ML-r2SCAN meta-GGA gives rhombohedral GaMg3B6PO12 (R3m) an ε(0) of 7.6. ML-r2SCAN and r2SCAN+rVV10 gives orthorhombic Ca3Te2Se (Immm) an ε(0) of 11.5. ML-r2SCAN meta-GGA predicts that orthorhombic MgCaS2 (Cmcm) has an ε(0) of 12.1. ML-r2SCAN+rVV10 and HSE06 predicts that H21C31S2N6F5 (R3m) has an ε(0) of 3.64. ML-r2SCAN+U and HSE06 predicts that monoclinic Cr2ScMg2SbO8 (P21/c) has an ε(0) of 12.0. ML-r2SCAN meta-GGA predicts that rhombohedral Pb3HgAl2ZrO9 (R-3) has an ε(0) of 26.7. ML-r2SCAN+U and HSE06 predicts that CaFe2Sb2(PO4)6 (R-3) has an ε(0) of 8.4. ML-r2SCAN meta-GGA gives cubic PtNa2H6 (Fm-3m) an ε(0) of 6.53.